Q: What does ML-DFT (r2SCAN) give for MgBe7Sn2As4P4 (space group No. 12)?
A: The ε_inf is 10.9.

Task: estimate the ML-hybrid DFT (HSE06) result for Rb3PuO4(OH)2·2H2O (space group P21/c).
Answer: ε_inf 2.69

Q: What does ML-hybrid DFT (HSE06) give for Cs2CeAuI7 (space group No. 87)?
A: The ε_inf is 5.08.

Q: What does ML-r²SCANh give for CaCTeO5 (space group No. 61)?
A: The ε_inf is 3.21.

Task: estimate the ML-hybrid DFT (HSE06) result for K2Ga2SiSe4 (space group No. 225).
Answer: ε_inf 6.15

Task: estimate the ML-DFT (r2SCAN) result for Li2GaO(BO3) (space group No. 14).
Answer: ε_inf 2.65

Q: What does ML-hybrid DFT (HSE06) give for SnPd3O8 (space group No. 166)?
A: The ε_inf is 6.04.

Q: What does ML-r²SCAN0 give for CsTmCaO3 (space group No. 63)?
A: The ε_inf is 3.11.

Task: estimate the ML-hybrid DFT (HSE06) result for GaTe4Mo2Se (space group P1).
Answer: ε_inf 12.7

Task: estimate the ML-r²SCAN and r²SCAN+rVV10 result for Li6Be3Zn12Te15S4 (space group No. 15).
Answer: ε_inf 6.55

Q: What does ML-DFT (r2SCAN) give for Al8Si4Te3Se (space group No. 8)?
A: The electronic part of the relative permittivity at the r²SCAN level is 9.1.

Task: estimate the ML-hybrid DFT (HSE06) result for Cs2HPO3·5H2O (space group No. 31).
Answer: ε_inf 2.21

Q: What does ML-DFT (r2SCAN) give for Bi8W4Te2O29 (space group No. 1)?
A: The electronic part of the relative permittivity at the r²SCAN level is 5.53.

Task: estimate the ML-DFT (r2SCAN) result for Ca3PbO4 (space group I4/mmm).
Answer: ε_inf 5.14

Task: estimate the ML-hybrid DFT (HSE06) result for Zn4MnTe5 (space group No. 156).
Answer: ε_inf 7.00

Q: What does ML-r²SCAN+U and HSE06 give for Tl4VF7 (space group No. 12)?
A: The ε_inf is 3.18.